crystal, symmetry, method, enthalpy of formation [eV per atom]
Sc3AlTe6, "C2/m, monoclinic", ML-HSE, -1.18
Y2CuAgTe4, "P3m1, trigonal", ML-HSE, -1.13